junction between AlAs and InP, (001) orientation, at the in-plane lattice constant of In0.5Ga0.5As by ML-HSE06 + SOC (remark: this method failed a lab check) => valence-band edge of AlAs above that of InP 0.05 eV
Au2Bi/4H-SiC(000-1) Schottky junction by ML-r2SCAN with HSE06 band edges (remark: this method failed a lab check) => barrier height ΦBn 1.34 eV
SrSc2S4 (Cmcm) by ML-DFT-r2SCAN => predicted Eg 1.23 eV
ML ZrS2/VS2 by ML-r2SCAN+rVV10 with HSE06 band edges (remark: this method failed a lab check) => barrier height ΦBn 0.59 eV
P-6m2 TaN(10-10) on Pnma GdGaO3(001) by ML-r2SCAN+rVV10 with HSE06 band edges (remark: this method failed a lab check; 4f levels left out) => barrier height ΦBn 2.34 eV
Sr4Ca2In3Ag3P6H6 (#194) by ML-DFT-r2SCAN => B0 53 GPa
a-La2O3–HfO2–ZrO2 (35.1 mol% La2O3, 48.6 mol% HfO2, 16.2 mol% ZrO2) by ML-DFT-r2SCAN (remark: a learned potential made the glass) => dielectric constant κ (static) 23.2
Pm-3m YZn(110) on P-3m1 CaZn2As2(0001) by ML-r2SCAN+rVV10 (remark: this method failed a lab check) => interfacial work of separation 1.81 J m⁻²